Machine-learning estimates, not calculations

ML-predicted r2SCAN+rVV10 run on Al(001) on ReO3(110) (rhenium trioxide structure) (remark: this method has passed no lab check, and failed one on pairs that react) finished: work of separation = 1.59 J/m²
ML-predicted r2SCAN+rVV10 run on Au(111) on FeAl3Si2(001) finished: work of separation = 3.19 J/m²
ML-predicted r2SCAN+rVV10 run on KBr(100) on HfPdSn(110) finished: work of separation = 0.54 J/m²
ML-predicted r2SCAN+rVV10 run on LaRh(001) on InGaP2(112) [zincblende (110)] (remark: this method failed a lab check: work of separation) finished: work of separation = 2.15 J/m²
ML-predicted r2SCAN+rVV10 run on Be(0001) on Ti(10-11) finished: work of separation = 3.97 J/m²
ML-predicted r2SCAN+rVV10 run on IrGe4(0001) on K3Bi(10-10) (remark: this method failed a lab check: work of separation) finished: work of separation = 1.03 J/m²
ML-predicted r2SCAN+rVV10 run on Os(10-10) on Ag2ZnSnS4(001) (remark: this method failed a lab check: work of separation) finished: work of separation = 1.58 J/m²
ML-predicted r2SCAN+rVV10 run on hexagonal Co(0001) on Yb(111) finished: work of separation = 2.81 J/m²